Approximate values from a learned model for possibly hypothetical materials

Sc16Si8Os7W (Fm-3m), (331) surface by ML-r2SCAN+rVV10 => electron work function 3.6 eV
ErAs (Fm-3m), (311) surface by ML-r2SCAN+rVV10 => electron work function 3.7 eV
ordered Al$_{0.625}$Ga$_{0.375}$(11$\bar{2}$2) (P6$_3$/mcm) by ML-r²SCAN => electron work function 4.2 eV
fcc vanadium metal(111) by ML-PBEsol => electron work function 4.0 eV